# Surrogate-model predictions for known or invented materials

Calculations on tetragonal In(101) on a tetragonal TbVO4(100) substrate with ML-r²SCAN+rVV10 yield a shortest interatomic distance across the interface of 2.4 Å.
Calculations on RuSrAsO6 in P312, trigonal with ML-r2SCAN yield a vibrational free energy F_vib at T = 200 K of 62 meV atom⁻¹.